| Crystal | Symmetry | Case | Functional | Remark | Estimated surface band gap [eV] |
|---|---|---|---|---|---|
| tetragonal O2SrZn2 | I4_1/amd | (101)-oriented surface | ML-DFT (r2SCAN) | - | 1.42 |
| NaY2IrO6 | P21/c | (010) surface | ML-DFT (r2SCAN) | - | 0.35 |
| rhombohedral CaO2Ti | R-3m | (01-15)-oriented surface | ML-r2SCAN+U+rVV10 | - | 0.40 |
| BaY2Te4 | I-42d | (211) surface | ML-r2SCAN+rVV10 | - | 1.26 |
| orthorhombic Na2NiO2 | Immm | (001)-oriented surface | ML-r2SCAN+U | - | 1.72 |
| orthorhombic Ag2BaHfTe4 | I222 | (010)-oriented surface | ML-r2SCAN+rVV10 | - | 0.69 |
| orthorhombic As2CsNaPd | Cmcm | (010)-oriented surface | ML-DFT (r2SCAN) | - | 0.77 |
| CdMg2O3 | Immm | (011) surface | ML-DFT (r2SCAN) | - | 1.86 |
| monoclinic Au2CuF8 | P2_1/c | (010)-oriented surface | ML-DFT (r2SCAN) | - | 0.97 |
| monoclinic As8CuLa3Li12Sr2 | C2 | (20-1)-oriented surface | ML-DFT (r2SCAN) | - | 0.68 |
| Mg3GeN3 | R-3 | (10-11) surface | ML-DFT (r2SCAN) | - | 0.69 |
| AlInO3 | Pnma | (100) surface | ML-DFT (r2SCAN) | - | 2.25 |
| GaCoTaO6 | P42nm | (110) surface | ML-DFT (r2SCAN) | - | 0.40 |
| Sr2Sc2O5 | C2/c | (110) surface | ML-DFT (r2SCAN) | - | 3.32 |
| cubic CaF2 | Fm-3m | (331)-oriented surface | ML-DFT (r2SCAN) | - | 7.23 |
| rhombohedral MoNd3O6 | R-3 | (21-34)-oriented surface | ML-r2SCAN+U | 4f levels left out | 1.32 |